A fitted model's guesses for possibly hypothetical materials (not simulated directly).

ML-r²SCAN+rVV10 run on SnBa3Te4 (P63), Ba and Sn on each other's sites, charge: 0 finished: formation energy of a pair of neighbouring anti-site defects = 0.22 eV
ML-r²SCAN run on LiMoOsAl (F-43m, cubic), single Os ↔ Li site swap, charge: 0 finished: formation energy of a pair of neighbouring anti-site defects = 2.20 eV
ML-r²SCAN run on YInO3 (P63cm), In and Y on each other's sites, charge: 0 finished: formation energy of a pair of neighbouring anti-site defects = 1.12 eV
ML-r²SCAN run on VCu2P2 (P-3m1, trigonal), single Cu ↔ V site swap, charge: 0 finished: formation energy of a pair of neighbouring anti-site defects = 1.77 eV
ML-r²SCAN run on TeAuIn (Pnma), Au and In on each other's sites, charge: 0 finished: formation energy of a pair of neighbouring anti-site defects = 1.19 eV
ML-r²SCAN+rVV10 run on Ba3In2As4 (Pnnm), Ba and In on each other's sites, charge: 0 finished: formation energy of a pair of neighbouring anti-site defects = 2.41 eV
ML-r²SCAN run on AgAuSb4 (P2/m, monoclinic), single Ag ↔ Au site swap, charge: 0 finished: formation energy of a pair of neighbouring anti-site defects = 0.02 eV
ML-r²SCAN run on Li5Mg2AgSe5 (C2/c, monoclinic), single Se ↔ Ag site swap, charge: 0 finished: formation energy of a pair of neighbouring anti-site defects = 3.28 eV